Approximate values from a learned model for materials that may not exist:

We ran ML-r²SCAN on Ra6In2Hg3Mo4O24 (R-3c) and found that its mean lattice thermal conductivity with one isotope of each element at 300 K by the Boltzmann equation in r2SCAN is 1.3 W/(m K).
We ran ML-r²SCAN on BiCaLaO4 (Pnma) (300 K) and found that its isotopically pure lattice thermal conductivity is 3 W/(m K).
When Ba2Ge3O12Zr2 (P212121) (temperature: 300) is calculated with ML-r²SCAN, the mean lattice thermal conductivity with one isotope of each element at 300 K by the Boltzmann equation in r2SCAN is 1.2 W/(m K).
We ran ML-r2SCAN+rVV10 on Ca2La4S9Se3Zr2 (P1) and found that its mean lattice thermal conductivity with one isotope of each element at 300 K by the Boltzmann equation in r2SCAN is 1.3 W/(m K).
When Mg4N6NaSc3 (P-6m2) (300 K) is calculated with ML-r²SCAN, the isotopically pure lattice thermal conductivity is 11 W/(m K).
When AgO5TiV (P-3) (300 K) is calculated with ML-r²SCAN, the isotopically pure lattice thermal conductivity is 1.7 W/(m K).
When AlOF (Pnma) (at 300 K) is calculated with ML-r²SCAN, the isotopically pure lattice thermal conductivity is 7 W/(m K).
When BaBr3CuINa (P1) (temperature: 300) is calculated with ML-r2SCAN+rVV10, the mean lattice thermal conductivity with one isotope of each element at 300 K by the Boltzmann equation in r2SCAN is 0.4 W/(m K).
We ran ML-r2SCAN+rVV10 on Ga2MgS4 (Fd-3m) (temperature: 300) and found that its mean lattice thermal conductivity with one isotope of each element at 300 K by the Boltzmann equation in r2SCAN is 5 W/(m K).
When Ag3ScO3 (P21/m) (at 300 K) is calculated with ML-r²SCAN, the isotopically pure lattice thermal conductivity is 2.3 W/(m K).
When La2Te3 (P-3m1) (300 K) is calculated with ML-r2SCAN+rVV10, the isotopically pure lattice thermal conductivity is 2.1 W/(m K).
When P2Se6Zr (R3) is calculated with ML-r2SCAN+rVV10, the mean lattice thermal conductivity with one isotope of each element at 300 K by the Boltzmann equation in r2SCAN is 2.4 W/(m K).
We ran ML-r²SCAN on SrSn2O5 (P212121) and found that its mean lattice thermal conductivity with one isotope of each element at 300 K by the Boltzmann equation in r2SCAN is 2.7 W/(m K).
We ran ML-r2SCAN+rVV10 on Ag2Pb3Br8 (C2/m) (at 300 K) and found that its isotopically pure lattice thermal conductivity is 0.4 W/(m K).
We ran ML-r²SCAN on AlMg2O4 (R3m) (300 K) and found that its isotopically pure lattice thermal conductivity is 17 W/(m K).
When Cu2ScGaS4 (I-4) is calculated with ML-r²SCAN, the mean lattice thermal conductivity with one isotope of each element at 300 K by the Boltzmann equation in r2SCAN is 3 W/(m K).